Estimates only: a machine-learned model predicted what each named method would give, and no value below is a calculation or measurement. Some random noise has been added.

Next is Nb on the Si sublattice with a single Pt atom replacing Si as its nearest neighbour in silicon, where ML-estimated HSE06 puts the neutral complex binding energy at 1.8 eV.
The pair dissociation energy (energy needed to split the neutral pair into isolated neutral defects) for the nearest-neighbour pair of the Sb_Si substitutional defect and Mn on the Ge sublattice in SiGe (F-43m), according to ML-estimated HSE06, is 1.4 eV.
In the case of the 1NN complex of Fe at an interstitial site with a single S interstitial in Ge (Fd-3m), the neutral-state binding energy from ML-estimated HSE06 is 1.2 eV.
Within the ML-estimated HSE06 approximation, the pair binding energy (energy of the isolated neutral defects minus that of the neutral pair) for one W atom in an interstitial position as a nearest neighbour of a single O interstitial in germanium takes the value 0.7 eV.
[ML-estimated HSE06] The complex binding energy (sum of the two neutral formation energies minus that of the neutral pair) for the Ru-on-Si substitution immediately neighbouring one Cr atom in place of a host Ge atom in SiGe (F-43m) is 1.6 eV.
